A fitted model's guesses for possibly hypothetical materials:

Rb2H2Cl3F [Fmm2] | ML-r2SCAN | electron band mass: 0.46 m₀
Cs2Al2Si3S10 [Fdd2] | ML-r2SCAN+rVV10 | electron band mass: 1.37 m₀
MgSn6Hg3Se16 [P1] | ML-r2SCAN+rVV10 | electron band mass: 0.180 m₀
CaSn(PO4)2 [C2/c] | ML-r2SCAN | electron band mass: 0.67 m₀